Within ML-DFT (r2SCAN), Ca2H7Rb3 (P42/nmc, No. 137) is found to have an electron effective mass of 0.77 m0.
Within ML-r2SCAN+rVV10, C18H14F4I2N2S2 (P-1) is found to have an electron effective mass of 4.8 m0.